Estimates from a network trained on simulations for real and hypothetical materials

formula, theory, remark, work of separation [J/m²]
film of Fm-3m Ca(100) on P-3m1 MgBe₂N₂(10-11), ML-r2SCAN+rVV10, this method failed a lab check, 0.46